Surrogate-model predictions

Interstitial W diffusion in InGaZnO₄ (P2/m) (ordered crystalline, q=+2) was studied in ML-r²SCAN, where its migration barrier equals 1.03 eV.
Within surrogate r²SCAN, N migration by the vacancy mechanism in SiC (F-43m) (3C, on Si's site, paired with a vacancy of Si, charge 0) is found to have a migration barrier of 6.18 eV.
Within ML-predicted r²SCAN, interstitial Ti diffusion in WSe₂ (P6₃/mmc) (bulk 2H, q=+2) is found to have a migration barrier of 1.5 eV.
Within ML-r²SCAN, Si-vacancy-assisted migration of Si-site Sr in CoSi₂ (Fm-3m) (fluorite-type) is found to have a migration barrier of 2.39 eV.
Interstitial vanadium diffusion in CaF₂ (Fm-3m) (fluorite-type, q=+5) was studied in ML-predicted r²SCAN, where its migration barrier equals 2.57 eV.
Interstitial Fe diffusion in ZrO₂ (P2₁/c) (monoclinic, q=+2) was studied in ML-r²SCAN, where its migration barrier equals 3.03 eV.
Within ML-predicted r²SCAN, interstitial F diffusion in TaC (Fm-3m) (rock-salt) is found to have a migration barrier of 2.82 eV.
Within ML-estimated r²SCAN, interstitial Lu diffusion in Sc₂O₃ (Ia-3) (bixbyite, q=+1) is found to have a migration barrier of 1.98 eV.
Within ML-r²SCAN, Si-vacancy-assisted migration of Si-site Co in TiSi₂ (Fddd) (C54) is found to have a migration barrier of 1.36 eV.
Within ML-predicted r²SCAN, Ta migration by the interstitial mechanism in HfZrO4 (Pc) (ordered ferroelectric, charge +5) is found to have a migration barrier of 2.51 eV.
Interstitial P diffusion in MoS₂ (P6₃/mmc) (bulk 2H, q=+1) was studied in ML-predicted HSE06, where its migration barrier equals 0.94 eV.
Ag-vacancy-assisted migration of Ag-site I in Ag was studied in ML-r²SCAN, where its migration barrier equals 0.65 eV.